Calculated results with some random noise added

Within approximate hybrid DFT (HSE06), O_As–B_Ga in zinc blende GaAs in F-43m (remark: B_Ga–O_As(-3) has rearranged away from the named sites; the host may rearrange around O_As(-1)) is found to have an association energy (B_Ga[0] + O_As[-] + 2 e⁻ → (B_Ga–O_As)[3-], isolated defects minus complex) of 1.22 eV.